| Crystal | Space group | Method | Remark | Result |
|---|---|---|---|---|
| Zn5Ga4Te6S5 | Fdd2 | ML-r2SCAN+rVV10 | - | universal anisotropy index (5G_V/G_R + K_V/K_R − 6) 0.6 |
| GdDy3Bi3B3O15 | Cc | ML-DFT-r2SCAN | 4f moments left out | saturation magnetization 0.20 T |
| CsV(ClO4)2 | P-3 | ML-r2SCAN+U | - | m_e* (∥ ab) 8 m0 |
| VCuAl5 | P4/mmm | ML-DFT-r2SCAN | - | unscreened plasma energy of the conduction electrons 4.3 eV |
| Ba3Sr3Ni7MoPt6 | P21/c | ML-DFT-r2SCAN | - | √⟨v_F²⟩ 2.2 ×10⁵ m/s |
| LiCrMo6S10 | P21/m | ML-DFT-r2SCAN | - | saturation magnetization 0.00 T |
| SrMgAsF | P4/nmm | ML-DFT-HSE06 | - | refractive index n 2.3 |
| Bi2TiCoO6 | Pm | ML-DFT-HSE06 | - | predicted E_g (direct) 2.9 eV |